Predictions of a model fitted to DFT for possibly hypothetical materials (not calculations):

Task: estimate the ML-r2SCAN+rVV10 result for the Li(110)–LaGaO3(010) interface (remark: this method failed a lab check).
Answer: W_adh (upper limit 2 × metal surface energy) 1.23 J m-2

Q: What does ML-r2SCAN+rVV10 give for the Hf(0001)–YSi(010) interface (remark: this method failed a lab check)?
A: The W_adh (upper limit 2 × metal surface energy) is 2.54 J m-2.

Task: estimate the ML-r2SCAN+rVV10 result for the TiAl(101)–VC(110) interface (remark: this method failed a lab check).
Answer: W_adh (upper limit 2 × metal surface energy) 4.09 J m-2

Task: estimate the ML-r2SCAN+rVV10 result for the Ir(111)–Nb2O5(110) interface (remark: this method failed a lab check).
Answer: W_adh (upper limit 2 × metal surface energy) 1.22 J m-2

Task: estimate the ML-r2SCAN+rVV10 result for the Cu(111)–SrO(110) interface (remark: this method failed a lab check).
Answer: W_adh (upper limit 2 × metal surface energy) 1.26 J m-2

Task: estimate the ML-r2SCAN+rVV10 result for the Cu3Au(111)–TiSi-terminated Ti5Si3(0001) interface (remark: this method failed a lab check).
Answer: W_adh (upper limit 2 × metal surface energy) 3.02 J m-2

Q: What does ML-r2SCAN+rVV10 give for Mo(110) on Mo-ended MoB2(0001) (rhombohedral MoB2 structure) (remark: this method failed a lab check)?
A: The W_adh (upper limit 2 × metal surface energy) is 5.7 J m-2.

Task: estimate the ML-r2SCAN+rVV10 result for TiN(001) on LiCl(110) (rock salt structure) (remark: this method failed a lab check).
Answer: W_adh (upper limit 2 × metal surface energy) 0.498 J m-2

Q: What does ML-r2SCAN+rVV10 give for the RuAl(110)–Al-terminated Nb2AlC(0001) interface (remark: this method failed a lab check)?
A: The W_adh (upper limit 2 × metal surface energy) is 4.16 J m-2.

Q: What does ML-r2SCAN+rVV10 give for Pb(111) on NbN(110) (rock salt structure) (remark: this method failed a lab check)?
A: The W_adh (upper limit 2 × metal surface energy) is 0.93 J m-2.

Q: What does ML-r2SCAN+rVV10 give for the CuZn(110)–CaCO3(10−14) interface (remark: this method failed a lab check)?
A: The W_adh (upper limit 2 × metal surface energy) is 0.51 J m-2.

Task: estimate the ML-r2SCAN+rVV10 result for the Co(0001)–Sr-terminated SrZrO3(101) interface (remark: this method failed a lab check).
Answer: W_adh (upper limit 2 × metal surface energy) 1.23 J m-2

Task: estimate the ML-r2SCAN+rVV10 result for Ca(001) on W2B(101) (CuAl2 structure) (remark: this method failed a lab check).
Answer: W_adh (upper limit 2 × metal surface energy) 1.11 J m-2

Task: estimate the ML-r2SCAN+rVV10 result for the Cu(111)–TeO2(101) interface (remark: this method failed a lab check).
Answer: W_adh (upper limit 2 × metal surface energy) 0.76 J m-2

Q: What does ML-r2SCAN+rVV10 give for the Fe(110)–LaOCl(001) interface (remark: this method failed a lab check)?
A: The W_adh (upper limit 2 × metal surface energy) is 0.65 J m-2.

Q: What does ML-r2SCAN+rVV10 give for the Sr(001)–C49-type TiSi2(010) interface (remark: this method failed a lab check)?
A: The W_adh (upper limit 2 × metal surface energy) is 0.81 J m-2.

Q: What does ML-r2SCAN+rVV10 give for the Cu3Au(111)–MoN(10−11) interface (remark: this method failed a lab check)?
A: The W_adh (upper limit 2 × metal surface energy) is 2.74 J m-2.

Q: What does ML-r2SCAN+rVV10 give for the Ta(110)–MgB2(10−11) interface (remark: this method failed a lab check)?
A: The W_adh (upper limit 2 × metal surface energy) is 3.96 J m-2.

Task: estimate the ML-r2SCAN+rVV10 result for the Os(0001)–brookite-type TiO2(110) interface (remark: this method failed a lab check).
Answer: W_adh (upper limit 2 × metal surface energy) 1.29 J m-2

Q: What does ML-r2SCAN+rVV10 give for the Ni(001)–ZrSi2(001) interface (remark: this method failed a lab check)?
A: The W_adh (upper limit 2 × metal surface energy) is 4.21 J m-2.

Q: What does ML-r2SCAN+rVV10 give for Os(0001) on Al-ended Ti2AlN(0001) (211 MAX structure) (remark: this method failed a lab check)?
A: The W_adh (upper limit 2 × metal surface energy) is 4.56 J m-2.

Q: What does ML-r2SCAN+rVV10 give for CuZn(110) on Si3N4(10−10) (β-silicon nitride structure) (remark: this method failed a lab check)?
A: The W_adh (upper limit 2 × metal surface energy) is 1.94 J m-2.

Q: What does ML-r2SCAN+rVV10 give for the Au(111)–Si-terminated La2SiO5(010) interface (remark: this method failed a lab check)?
A: The W_adh (upper limit 2 × metal surface energy) is 0.67 J m-2.

Q: What does ML-r2SCAN+rVV10 give for the Cu(001)–IrSi(011) interface (remark: this method failed a lab check)?
A: The W_adh (upper limit 2 × metal surface energy) is 3.18 J m-2.